Estimated by a model fitted to DFT

ML-HSE06 run on zinc-blende ZnS, one Fe atom in an interstitial position with Cl substituting for S as its nearest neighbour (remark: shallow levels aren't counted) finished: +3/+2 level relative to the VBM = 0.31 eV
ML-predicted DFT-HSE06 run on diamond cubic Si (space group Fd-3m), Mg on Si's site next to vanadium (V, which isn't a vacancy) on Si's site (remark: shallow levels aren't counted) finished: ε(1+/0) − E_v = 0.17 eV